Approximate values from a learned model for real and hypothetical materials (not first-principles results)

With ML-r²SCAN, we obtain for CdIn2S4 [I-43m, cubic] (temp. 300 K) a k_L (no isotope scattering) of 5.5 W m⁻¹ K⁻¹.

Calculations on Mg2Mn9SnO21 [P-1] (at 300 K) with ML-r2SCAN+U yield a k_L (no isotope scattering) of 13.8 W m⁻¹ K⁻¹.

With ML-r2SCAN+rVV10, we obtain for RbInSnGe2P2S10 [C2, monoclinic] (temp. 300 K) a k_L (no isotope scattering) of 0.47 W m⁻¹ K⁻¹.

Calculations on CsTl3Ca4S6 [P-1, triclinic] with ML-r2SCAN+rVV10 yield an average LTC at 300 K excluding isotope scattering, from r2SCAN Boltzmann transport calculations of 0.96 W m⁻¹ K⁻¹.

With ML-r²SCAN, we obtain for Sr2Zr3O8 [C2/m] (at 300 K) a k_L (no isotope scattering) of 6.2 W m⁻¹ K⁻¹.

Calculations on Li4Sc3Ge3O12I [Pnma, orthorhombic] (temp. 300 K) with ML-r²SCAN yield a k_L (no isotope scattering) of 2.76 W m⁻¹ K⁻¹.

With ML-r²SCAN, we obtain for Si2BO4N [P63/m, hexagonal] an average LTC at 300 K excluding isotope scattering, from r2SCAN Boltzmann transport calculations of 15.2 W m⁻¹ K⁻¹.

With ML-r²SCAN, we obtain for AgFe(InO3)2 [C2/m, monoclinic] (temp. 300 K) a k_L (no isotope scattering) of 6.8 W m⁻¹ K⁻¹.

With ML-r²SCAN, we obtain for Gd2GeB2O8 [Pbcn, orthorhombic] an average LTC at 300 K excluding isotope scattering, from r2SCAN Boltzmann transport calculations of 5.8 W m⁻¹ K⁻¹.

With ML-r²SCAN, we obtain for ordered GeSe0.5S0.5 [P21/m, monoclinic] (temp. 300 K) a k_L (no isotope scattering) of 4.0 W m⁻¹ K⁻¹.

With ML-r²SCAN, we obtain for RbSbSiO5 [Pna21, orthorhombic] (temp. 300 K) a k_L (no isotope scattering) of 2.17 W m⁻¹ K⁻¹.

With ML-r²SCAN, we obtain for AlPON2 [Cc] (at 300 K) a k_L (no isotope scattering) of 48 W m⁻¹ K⁻¹.

With ML-r²SCAN, we obtain for CsRbAl6Si2Sb4 [C2/c, monoclinic] an average LTC at 300 K excluding isotope scattering, from r2SCAN Boltzmann transport calculations of 1.18 W m⁻¹ K⁻¹.

Calculations on Cu2ZnSiS4 [I-4, tetragonal] (temp. 300 K) with ML-r²SCAN yield a k_L (no isotope scattering) of 6.8 W m⁻¹ K⁻¹.

Calculations on Mn7Fe2Ni7Hg7F47 [Fddd, orthorhombic] (temp. 300 K) with ML-r2SCAN+U yield a k_L (no isotope scattering) of 1.55 W m⁻¹ K⁻¹.

Calculations on BaCrO4 [P21/c] with ML-r²SCAN yield an average LTC at 300 K excluding isotope scattering, from r2SCAN Boltzmann transport calculations of 1.12 W m⁻¹ K⁻¹.

With ML-r²SCAN, we obtain for Na3TaVZn2GaO10 [C2/c, monoclinic] an average LTC at 300 K excluding isotope scattering, from r2SCAN Boltzmann transport calculations of 1.98 W m⁻¹ K⁻¹.

With ML-r2SCAN+rVV10, we obtain for Ca3(BO3)As [P63/mmc, hexagonal] an average LTC at 300 K excluding isotope scattering, from r2SCAN Boltzmann transport calculations of 3.5 W m⁻¹ K⁻¹.

With ML-r²SCAN, we obtain for ScAl6Zn3Ga3O18 [P-1, triclinic] (temp. 300 K) a k_L (no isotope scattering) of 16.2 W m⁻¹ K⁻¹.

Calculations on BeAl2SiN4 [Pmn21, orthorhombic] (temperature: 300) with ML-r²SCAN yield an average LTC at 300 K excluding isotope scattering, from r2SCAN Boltzmann transport calculations of 106 W m⁻¹ K⁻¹.

Calculations on Na2HgCd2Te4 [C2/c, monoclinic] (temp. 300 K) with ML-r²SCAN yield a k_L (no isotope scattering) of 0.33 W m⁻¹ K⁻¹.

Calculations on ordered Hg0.125Zn0.875Te [F-43m, cubic] (temperature: 300) with ML-r2SCAN+rVV10 yield an average LTC at 300 K excluding isotope scattering, from r2SCAN Boltzmann transport calculations of 4.8 W m⁻¹ K⁻¹.

With ML-r²SCAN, we obtain for Sr5GeP2 [Pnma] (at 300 K) a k_L (no isotope scattering) of 1.22 W m⁻¹ K⁻¹.

With ML-r²SCAN, we obtain for Li2CaCrRe2B6P12 [Cm, monoclinic] (temperature: 300) an average LTC at 300 K excluding isotope scattering, from r2SCAN Boltzmann transport calculations of 14.0 W m⁻¹ K⁻¹.

Calculations on Tl2Ca2Pb2Mg3Si4Se16 [I-42d, tetragonal] (temperature: 300) with ML-r²SCAN yield an average LTC at 300 K excluding isotope scattering, from r2SCAN Boltzmann transport calculations of 0.34 W m⁻¹ K⁻¹.

Calculations on Y2Se4O11 [C2/c] (at 300 K) with ML-r²SCAN yield a k_L (no isotope scattering) of 2.03 W m⁻¹ K⁻¹.

Calculations on Ca3TeS2 [P-3m1] (at 300 K) with ML-r²SCAN yield a k_L (no isotope scattering) of 5.7 W m⁻¹ K⁻¹.

With ML-r²SCAN, we obtain for CsNaLiSb [P21/m] (at 300 K) a k_L (no isotope scattering) of 0.92 W m⁻¹ K⁻¹.

Calculations on Sr12Sn3IrSe16O4 [P-43m, cubic] (temp. 300 K) with ML-r²SCAN yield a k_L (no isotope scattering) of 0.59 W m⁻¹ K⁻¹.

Calculations on La5Y3O12 [I212121, orthorhombic] (temp. 300 K) with ML-r²SCAN yield a k_L (no isotope scattering) of 6.0 W m⁻¹ K⁻¹.

With ML-r²SCAN, we obtain for Sr3Ta2O8 [I41/a, tetragonal] (temp. 300 K) a k_L (no isotope scattering) of 2.08 W m⁻¹ K⁻¹.

Calculations on Sr3Fe10Cu2O20 [Pm] (at 300 K) with ML-r²SCAN yield a k_L (no isotope scattering) of 2.47 W m⁻¹ K⁻¹.